# Predictions of a model fitted to DFT for possibly hypothetical materials (not calculations)

When Li_Sr in cubic SrTe (strontium telluride) (Fm3̄m, No. 225) is calculated with ML-r²SCAN+rVV10 with HSE06 band edges (remark: further charges may be stable), the E(-/0) - E_VBM is 0.25 eV. We ran ML-HSE06 on Ge_Si in tetragonal Al₂SiTe (I4̄2d, No. 122) (remark: further charges may be stable) and found that its E(-/0) - E_VBM is 1.63 eV. We ran ML-r²SCAN with HSE06 band edges on O_F in monoclinic CsAu₂F₇ (C2/c, No. 15) (remark: further charges may be stable) and found that its E(-/0) - E_VBM is 3.14 eV. When N on O's site in LiGeBO4 (I-4) is calculated with ML-DD-RSH-CAM (remark: further charges may be stable), the E(-/0) - E_VBM is 5.48 eV. When Mn_Sc in rhombohedral BiSc(BO₃)₂ (R3̄, No. 148) is calculated with ML-HSE06 (remark: further charges may be stable), the E(-/0) - E_VBM is 1.98 eV. We ran ML-DD-RSH-CAM on V_Te in monoclinic Cu₂ZnSiTe₂S₂ (C2, No. 5) (remark: further charges may be stable) and found that its E(-/0) - E_VBM is 1.33 eV. We ran ML-DD-RSH-CAM on Hᵢ in diamond (carbon) (remark: further charges may be stable) and found that its E(-/0) - E_VBM is 3.90 eV. When Al_Ti in orthorhombic TiSn₃O₈ (Immm, No. 71) is calculated with ML-HSE06 (remark: further charges may be stable), the E(-/0) - E_VBM is 0.54 eV. We ran ML-r²SCAN+rVV10 with HSE06 band edges on N_S in monoclinic AsSF (P2₁/m, No. 11) (remark: further charges may be stable) and found that its E(-/0) - E_VBM is 1.41 eV. We ran ML-DD-RSH-CAM on Be on B's site in BN (P63mc) (remark: further charges may be stable) and found that its E(-/0) - E_VBM is 0.68 eV. When Mg_Pr in monoclinic Pr₂OS₂ (P2₁/c, No. 14) is calculated with ML-r²SCAN with HSE06 band edges (remark: further charges may be stable; 4f levels left out), the E(-/0) - E_VBM is 0.42 eV. When Nb_Th in tetragonal ThNI (thorium nitride iodide) (P4/nmm, No. 129) is calculated with ML-HSE06 (remark: further charges may be stable), the E(-/0) - E_VBM is 3.35 eV. We ran ML-r²SCAN with HSE06 band edges on interstitial N in As4ON6 (Pnnm) (remark: further charges may be stable) and found that its E(-/0) - E_VBM is 2.08 eV. When Al_Ti in monoclinic TiO₂ (titanium dioxide) (P2₁/c, No. 14) is calculated with ML-HSE06 (remark: further charges may be stable), the E(-/0) - E_VBM is 0.58 eV. We ran ML-r²SCAN with HSE06 band edges on N on O's site in PdGa4O8 (C2/m) (remark: further charges may be stable) and found that its E(-/0) - E_VBM is 2.07 eV. We ran ML-r²SCAN with HSE06 band edges on P on Na's site in NaCeP2S6 (P-1) (remark: further charges may be stable) and found that its E(-/0) - E_VBM is 2.24 eV. When O_P in tetragonal ZnP₂ (zinc diphosphide) (P4₃2₁2, No. 96) is calculated with ML-DD-RSH-CAM (remark: further charges may be stable), the E(-/0) - E_VBM is 1.33 eV. When V_In in rhombohedral In₂₄Al₈AsP₃₁ (R3m, No. 160) is calculated with ML-DD-RSH-CAM (remark: further charges may be stable), the E(-/0) - E_VBM is 1.00 eV. We ran ML-r²SCAN+rVV10 with HSE06 band edges on As_Se in monoclinic Ba₂GeTe₂Se₂ (P2₁/m, No. 11) (remark: further charges may be stable) and found that its E(-/0) - E_VBM is 0.60 eV. When N_O in monoclinic Ag₂PO₃F (silver monofluorophosphate) (C2/c, No. 15) is calculated with ML-HSE06 (remark: further charges may be stable), the E(-/0) - E_VBM is 1.32 eV. When N_Se in cubic MgZn₃Se₄ (P4̄3m, No. 215) is calculated with ML-HSE06 (remark: further charges may be stable), the E(-/0) - E_VBM is 0.21 eV. When V_Mn in monoclinic Mn₂O₅ (C2/c, No. 15) is calculated with ML-r²SCAN with HSE06 band edges (remark: further charges may be stable), the E(-/0) - E_VBM is 0.87 eV. When O_As in tetragonal Ta₄Co₅As₅ (I4̄, No. 82) is calculated with ML-HSE06 (remark: further charges may be stable), the E(-/0) - E_VBM is 1.03 eV. We ran ML-DD-RSH-CAM on V_Cl in rhombohedral InCl (indium(I) chloride) (R3m, No. 160) (remark: further charges may be stable) and found that its E(-/0) - E_VBM is 1.51 eV.